ML-r²SCAN gives amorphous Hf44Al37Zr14La5 oxynitride with 12% N (remark: a learned potential made the glass) a static dielectric constant of 17. ML-r²SCAN predicts that Hf5Si3Ge2O20 in P212121 has a mean lattice thermal conductivity with one isotope of each element at 300 K by the Boltzmann equation in r2SCAN of 5 W/(m K). an ML model of the study of a defect (r²SCAN+rVV10, against HSE06's band edges) predicts that the potassium interstitial (Kᵢ) in half-Heusler ScRhTe (remark: further charges may be stable) has a defect's formation energy in mid-gap, under the growth that favours it of 5.6 eV. ML-HSE06 predicts that Zr on Y's site in Y4Ga2O9 in Pbcn (remark: further charges may be stable) has a transition level above valence band (0/-1) of 5.1 eV.